Surrogate-model predictions

Calculations on MgAu(111)/Ba3SnO(100) with surrogate r2SCAN+rVV10 yield a work of separation per unit area of 1.61 J/m².

With surrogate r2SCAN+rVV10, we obtain for YTaO4(001)/GdNbO4(010) a work of separation per unit area of 1.97 J/m².

With surrogate r2SCAN+rVV10, we obtain for TiW(100) [bcc (100)]/TbTe(100) a work of separation per unit area of 2.22 J/m².

With surrogate r2SCAN+rVV10, we obtain for K(110) on W2B(101) (CuAl2 structure) (remark: this method has passed no lab check, and failed one on pairs that react) an interface separation energy of 1.24 J/m².

With surrogate r2SCAN+rVV10, we obtain for Ba4As2O(110)/BiF3(100) a work of separation per unit area of 1.27 J/m².

Calculations on Pt2Si(101)/MnF2(100) with surrogate r2SCAN+rVV10 (remark: this method failed a lab check: work of separation) yield a work of separation per unit area of 0.43 J/m².

Calculations on RuO2(101)/CoGa(110) with surrogate r2SCAN+rVV10 yield a work of separation per unit area of 2 J/m².

With surrogate r2SCAN+rVV10, we obtain for GaGeTe(0001)/Ge2As2Te5(0001) a work of separation per unit area of 0.29 J/m².

Calculations on RbTbSe2(10-14)/GaSb(110) with surrogate r2SCAN+rVV10 yield a work of separation per unit area of 0.39 J/m².

With surrogate r2SCAN+rVV10, we obtain for TbHg(110)/Ba2OTe(001) (remark: this method failed a lab check: work of separation) a work of separation per unit area of 0.66 J/m².

With surrogate r2SCAN+rVV10, we obtain for Ba(110) bonded to Na2O(110) (remark: this method failed a lab check: a work of adhesion's change between two substrates) an interface separation energy of 0.83 J/m².

Calculations on CoSi2(110)/Hf5Te4(100) with surrogate r2SCAN+rVV10 yield a work of separation per unit area of 1.56 J/m².